Neural-network predictions for real and hypothetical materials (not simulated directly)

a-(Al2O3)0.61(In2O3)0.29(Ta2O5)0.1 by ML-r2SCAN+rVV10 (remark: a learned potential made the glass) => Young's modulus 132 GPa
SrGa2Al2 [I4/mmm, no. 139] by ML-r²SCAN (remark: without LO-TO splitting) => highest zone-center phonon frequency 280 cm-1
NiP3 in contact with Ge(111) by ML-r2SCAN with HSE06 band edges (remark: this method failed a lab check) => electron barrier 0.46 eV
B4O5S [C2, no. 5] by ML-r2SCAN+rVV10 => formation energy -2.20 eV/atom